Crystal & Space group & Theory & Electron effective mass m* [m_e] \\
\hline
O3SSr & P2_1/m & ML-DFT-r2SCAN & 1.45 \\